Surrogate-model predictions

At the ML-r²SCAN+rVV10 level, Pm-3m FeCo(110) on Pn-3m Ag2O(110) (remark: this method failed a lab check: work of separation) shows a work of separation of 2.64 J/m².
According to ML-r²SCAN+rVV10, TaSb2 (20-1) grown on Nb3Au (100) has a work of separation of 2.72 J/m².
At the ML-r²SCAN+rVV10 level, Li (110) grown on Al5C3N (0001) (remark: this method failed a lab check: work of separation) shows a work of separation of 0.94 J/m².
At the ML-r²SCAN+rVV10 level, Fd-3m Ag2MoO4(110) on P21/m ZrS3(001) shows a work of separation of 0.49 J/m².
According to ML-r²SCAN+rVV10, MoO3 (100) grown on YScO3 (001) has a work of separation of 0.8 J/m².
According to ML-r²SCAN+rVV10, Ti3Se4 (10-10) grown on Ni3C (01-12) has a work of separation of 2.2 J/m².
According to ML-r²SCAN+rVV10, CuAl2 (110) grown on TiNiSn (110) (remark: this method failed a lab check: work of separation) has a work of separation of 2.77 J/m².
According to ML-r²SCAN+rVV10, Ti2N (111) grown on Po (100) has a work of separation of 2.25 J/m².
At the ML-r²SCAN+rVV10 level, Al (111) grown on Ni2B (211) shows a work of separation of 3.85 J/m².
According to ML-r²SCAN+rVV10, YGe (010) grown on VB (111) has a work of separation of 3.01 J/m².
At the ML-r²SCAN+rVV10 level, CdCN2 (01-12) grown on Ag2BaS2 (10-11) shows a work of separation of 0.58 J/m².
According to ML-r²SCAN+rVV10, NiSi (011) grown on cubic C (100) (remark: this method failed a lab check: work of separation) has a work of separation of 3.29 J/m².
At the ML-r²SCAN+rVV10 level, Pt (111) grown on Co2MnGe (111) shows a work of separation of 4.6 J/m².
At the ML-r²SCAN+rVV10 level, IrGe4 (0001) grown on Pt2B (0001) shows a work of separation of 2.98 J/m².
At the ML-r²SCAN+rVV10 level, CaCd2As2 (0001) grown on GaSb (111)A shows a work of separation of 0.67 J/m².
According to ML-r²SCAN+rVV10, TaP (001) grown on RuB2 (100) has a work of separation of 4.63 J/m².
At the ML-r²SCAN+rVV10 level, Pm-3m HfIr3(111) on Pm-3m RuAl(111) shows a work of separation of 4.7 J/m².
At the ML-r²SCAN+rVV10 level, Pd3S (111) grown on Ba2HfS4 (110) (remark: this method failed a lab check: work of separation) shows a work of separation of 1.4 J/m².
At the ML-r²SCAN+rVV10 level, Ti5Te4 (110) grown on ScB2 (10-11) shows a work of separation of 1.33 J/m².
According to ML-r²SCAN+rVV10, Pt6Si5 (001) grown on Ti2C (111) has a work of separation of 4.9 J/m².
According to ML-r²SCAN+rVV10, In (101) on a rutile-structured GeO2 (110) substrate (remark: this method failed a lab check: a work of adhesion's change between two substrates) has a work of separation of 0.9 J/m².
According to ML-r²SCAN+rVV10, β-Co (100) grown on Al (100) has a work of separation of 4.28 J/m².
According to ML-r²SCAN+rVV10, Dy (0001) grown on BaAg2 (112) has a work of separation of 1.84 J/m².
At the ML-r²SCAN+rVV10 level, Cmcm VB(010) on Fm-3m Co2MnGa(110) shows a work of separation of 5.04 J/m².